Q: What does ML-PBE0 give for TaGaSrBaSe₆ [F-43m] (remark: without LO-TO splitting)?
A: The top optical phonon is 284 cm⁻¹.